At the ML-hybrid DFT (HSE06) level, a missing Se atom in AuInSe2 [I-42m, tetragonal] (remark: further charges may be stable) shows a transition level above valence band (0/-1) of 1.86 eV.

At the ML-DFT (r2SCAN) level, PdPt2Zn8 [Immm, orthorhombic] shows an estimated band gap of 0.00 eV.

According to ML-hybrid DFT (HSE06), a native H interstitial in CsSbH2I8 [C2/m, monoclinic] (remark: further charges may be stable) has a transition level above valence band (+1/0) of 0.99 eV.

At the ML-HSE06+SOC level, ZnSe/In0.4375Al0.3125Ga0.25As on MgS0.3125Se0.6875(001) (remark: this method failed a lab check) shows an electron barrier from the first layer into the second of -0.19 eV.

According to ML-r2SCAN+rVV10, Yb2MgO4 [Fd-3m, cubic] has an energy of formation of -3.26 eV per atom.

At the ML-DFT (r2SCAN) level, Ti3BeCu3Ni5Pb4 [Amm2] shows an estimated band gap of 0.00 eV.

According to ML-DFT (r2SCAN), A15 V3Ni (remark: without LO-TO splitting) has a top optical phonon of 337 cm⁻¹.

According to ML-r2SCAN+D4, thorium oxide sulfide [P4/nmm, tetragonal] has an energy of formation of -3.38 eV per atom.

According to ML-HSE06+SOC, an AlGaP (Al fraction 0.9375)/In0.4375Ga0.5625As0.1875P0.8125 heterostructure on a (001) GaP substrate (remark: this method failed a lab check) has a hole barrier from the first layer into the second of -0.89 eV.

At the ML-r2SCAN+rVV10 level, LaBePbTe3(011) [Cmcm, orthorhombic] (from the bulk band edges) shows an ionization potential of 5.00 eV.

At the ML-r2SCAN+rVV10 with HSE06 band edges level, monolayer Bi2Se3 on a Pd (110) electrode (remark: this method failed a lab check) shows an electron barrier of -0.43 eV.

According to ML-PBE0, SrBa2O3 [Immm, orthorhombic] has an energy of formation of -2.61 eV per atom.